Surrogate-model predictions

ML-predicted r²SCAN+rVV10 gives Cu(110) grown on Pt3Ge2(100) a work of separation of 3.66 J/m².

ML-predicted r²SCAN+rVV10 gives TiSi(210) grown on LiOH(001) (remark: this method failed a lab check: work of separation) a work of separation of 0.48 J/m².

ML-predicted r²SCAN+rVV10 gives LaSn3(100) grown on ZrB2(10-11) a work of separation of 2.11 J/m².

ML-predicted r²SCAN+rVV10 gives R-3m Ca2PI(0001) on P-3m1 Tm2O2S(0001) a work of separation of 0.18 J/m².